Machine-learning estimates, not calculations

ZnSb2O6(100) grown on Mg2NF(001); estimated r²SCAN+rVV10; ideal work of separation: 1.2 J m-2
Zr3Ge(100) grown on InBi(001); estimated r²SCAN+rVV10; ideal work of separation: 2.1 J m-2
Co2B(101) grown on Cr2AlC(0001); estimated r²SCAN+rVV10; ideal work of separation: 5.5 J m-2
Pt2Si(112) grown on Pd2Si(10-10); estimated r²SCAN+rVV10; ideal work of separation: 3 J m-2
PdCoO2(01-12) grown on CrO2(100); estimated r²SCAN+rVV10; ideal work of separation: 1.8 J m-2
FeAl3Si2(001) grown on InP(100); estimated r²SCAN+rVV10 (remark: this method failed a lab check: work of separation); ideal work of separation: 2.3 J m-2
Pd2Si(10-10) grown on ZnGeN2(100); estimated r²SCAN+rVV10 (remark: this method failed a lab check: work of separation); ideal work of separation: 2.5 J m-2
rhombohedral Ga2O3(10-11) grown on RbBr(100); estimated r²SCAN+rVV10; ideal work of separation: 0.4 J m-2
I41/amd Mo2N(001) on P212121 BeO2H2(011); estimated r²SCAN+rVV10 (remark: this method failed a lab check: work of separation); ideal work of separation: 1 J m-2
Fm-3m TbTe(100) on Fm-3m KCl(100); estimated r²SCAN+rVV10 (remark: this method failed a lab check: work of separation); ideal work of separation: 0.5 J m-2
interface between Ba(110) and CaMoO4(001) (scheelite type); estimated r²SCAN+rVV10 (remark: this method failed a lab check: a work of adhesion's change between two substrates); ideal work of separation: 1 J m-2
CrB(010) grown on Ba2Nb5O9(001); estimated r²SCAN+rVV10; ideal work of separation: 4.2 J m-2
Be(10-11) grown on Ag3AsS3(11-20); estimated r²SCAN+rVV10 (remark: this method failed a lab check: work of separation); ideal work of separation: 1.4 J m-2
Pd3S(001) grown on Nd2O2S(0001); estimated r²SCAN+rVV10 (remark: this method failed a lab check: work of separation); ideal work of separation: 1.2 J m-2
BaPd(010) grown on ScPt(110); estimated r²SCAN+rVV10; ideal work of separation: 1.4 J m-2
interface between Ag(001) and W-terminated W2B(001) (CuAl2 type); estimated r²SCAN+rVV10 (remark: this method has passed no lab check, and failed one on pairs that react); ideal work of separation: 3.3 J m-2
ZnTiO3(0001) grown on GdAlO3(110); estimated r²SCAN+rVV10; ideal work of separation: 1.9 J m-2
MgSc2S4(110) grown on Sr2SnS4(100); estimated r²SCAN+rVV10; ideal work of separation: 1.2 J m-2
NdPt2(100) grown on Pt2Si(112); estimated r²SCAN+rVV10; ideal work of separation: 3.2 J m-2
TaRu(101) grown on InSb(100); estimated r²SCAN+rVV10 (remark: this method failed a lab check: work of separation); ideal work of separation: 2.3 J m-2
V3Sb(111) grown on Ti3AlC(111); estimated r²SCAN+rVV10; ideal work of separation: 4.2 J m-2
AgCuS(010) grown on NaCl(100); estimated r²SCAN+rVV10; ideal work of separation: 0.2 J m-2
Mo2B(101) grown on Ti2N(111); estimated r²SCAN+rVV10; ideal work of separation: 4.2 J m-2
interface between Ga(010) and NaTaO3(010) (orthorhombic perovskite type); estimated r²SCAN+rVV10 (remark: this method failed a lab check: a work of adhesion's change between two substrates); ideal work of separation: 0.5 J m-2